Surrogate-model predictions

Formula, Theory, Remark, Work of separation [J/m²]
Th3N4 (0001) [R-3m] covered by Ru (0001) [P6_3/mmc], ML-predicted r2SCAN+rVV10, this method failed a lab check: work of separation, 2.1
film of Re (0001) on BaSO4 (100), ML-predicted r2SCAN+rVV10, this method failed a lab check: a work of adhesion's change between two substrates, 0.7
CuBr (110) [F-43m] covered by TaNi2 (001) [I4/mmm], ML-predicted r2SCAN+rVV10, this method failed a lab check: work of separation, 1.9
ZrS2 (0001) [P-3m1] covered by Ti8C5 (0001) [R-3m], ML-predicted r2SCAN+rVV10, this method failed a lab check: work of separation, 2.8
Pm-3m CoAl(110) on P63/mmc Re(0001), ML-predicted r2SCAN+rVV10, -, 4.7
Hf (0001) [P6_3/mmc] covered by ScGe (010) [Cmcm], ML-predicted r2SCAN+rVV10, -, 2.7
NbC (100) [Fm-3m] covered by ScNi2 (100) [Fd-3m], ML-predicted r2SCAN+rVV10, -, 3
CdS (11-20) [P6_3mc] covered by Nb2O5 (111) [C2/c], ML-predicted r2SCAN+rVV10, -, 0.5
Ti6O (10-10) [P-31c] covered by Mo2N (101) [I4_1/amd], ML-predicted r2SCAN+rVV10, -, 5
Pm-3m RuAl(111) on I41/amd YVO4(100), ML-predicted r2SCAN+rVV10, this method failed a lab check: work of separation, 1.4
Zr2Si (001) [I4/mcm] covered by Ni3Si (100) [Pm-3m], ML-predicted r2SCAN+rVV10, -, 4.6
Ta3AlC2 (0001) [P6_3/mmc] covered by Nb3Sn (100) [Pm-3n], ML-predicted r2SCAN+rVV10, -, 4.4